non-crystalline Ge–Sb–Te (23 at.% Ge, 17 at.% Sb and 60 at.% Te)
functional: ML-r2SCAN with HSE06's shift
remark: a learned potential made the glass; this method failed a lab check
estimated Tauc band gap: 0.5 eV

C(0001) (P6_3/mmc)/Nb2O5(100) (C2/c) stack
functional: ML-r2SCAN+rVV10
remark: this method failed a lab check
work per unit area to separate the interface into two free surfaces: 0.3 J m⁻²

AlBN2 [I-42d]
functional: ML-r²SCAN
ΔHf: -1.2 eV/atom

Ge channel with an a-Y2O3 dielectric
functional: ML-r2SCAN with hybrid band edges
remark: a learned potential made the glass; this method failed a lab check
ΔEc (barrier for electrons): 2.4 eV

film of YZn3 on 4H-SiC(0001)
functional: ML-r2SCAN with HSE06 band edges
remark: this method failed a lab check
Schottky barrier height for electrons: 1.3 eV

Ca2BeSi3(10-11) surface [P6/mmm, No. 191]
functional: an ML model of the study of adsorption in HSE06+D4 (starting from r2SCAN's structures)
HSE06-D4 Ead of H: -0.8 eV

MgTe [P63mc], Te on Mg's site
functional: ML-DD-RSH-CAM
remark: further charges may be stable
(-/0) defect level above the top of the valence band: 2.4 eV

RuNiPt [I4mm, No. 107]
functional: ML-r²SCAN
shear modulus G: 125 GPa